Machine-learning estimates, not calculations

wurtzite AlN, Pt on interstitial sites in charge state +2
functional: ML-HSE06
migration barrier: 1.72 eV

HfO2 (Pca21), substitutional As on the O sublattice diffusing with a O vacancy in the +1 charge state, polar orthorhombic
functional: ML-predicted r2SCAN
rate-limiting migration barrier: 2.13 eV

SiC, Cr_Si-V_Si pair carrying total charge -1, 3C
functional: surrogate r2SCAN
migration enthalpy: 4.19 eV

Cu2O (Pn-3m), Ca migration by the interstitial mechanism, cuprite, charge +2
functional: ML-predicted r2SCAN
migration barrier: 0.34 eV

MgO (Fm-3m), Cu migration by the interstitial mechanism, rock-salt, charge 0
functional: ML-estimated HSE06
energy barrier for diffusion (excluding formation): 0.46 eV

GaAs, Fe_Ga–V_Ga complex in the -4 charge state, zinc-blende
functional: ML-predicted r2SCAN
migration barrier: 1.99 eV

ZrO2 (P42/nmc), As interstitial [+1], tetragonal
functional: ML-r2SCAN
migration barrier: 1.33 eV

rutile TiO2, interstitial Ni [+4]
functional: ML-predicted r2SCAN
migration energy: 1.89 eV

GaSb, Ti(Ga) diffusing via V(Ga), q = -2, zinc-blende
functional: ML-estimated HSE06
energy barrier for diffusion (excluding formation): 1.82 eV

rhombohedral LaAlO3, Br interstitial, q = +1
functional: ML-estimated HSE06
migration barrier: 1.64 eV

ZnS, substitutional Mo on the Zn sublattice diffusing with a Zn vacancy in charge state -1, zinc-blende
functional: ML-estimated HSE06
long-range migration barrier: 1.75 eV

HfZrO4 (Pc), Fe migration by the interstitial mechanism, ordered ferroelectric, charge +3
functional: ML-HSE06
rate-limiting migration barrier: 2.48 eV